Task: estimate the ML-r²SCAN with HSE06 band edges result for interstitial Ta in TaOP (space group P21/c) (in the growth that favours it most) (remark: further charges may be stable).
Answer: formation energy with Fermi level in mid gap 4.65 eV